Surrogate-model predictions

formula	space group	system	functional	migration barrier [eV]
monoclinic ZrO2	-	diffusion of O-site Ga via O vacancies, singly positive	ML-estimated r2SCAN	2.8
hcp Ru	-	diffusion of Ru-site Cu via Ru vacancies	estimated r2SCAN	2.09
SiC	F-43m	Cr migration by the vacancy mechanism, 3C, on Si's site, paired with a vacancy of Si, charge -1	estimated r2SCAN	4.05
zinc blende AlAs	-	migration of the N interstitial, doubly negative	ML-predicted r2SCAN	1.33